Properties predicted by machine learning for materials that may not exist (not simulated directly).

We ran ML-r2SCAN on Ta2NbLa8 in C2/m and found that its reflectance (dip in reflectance) is 60 %.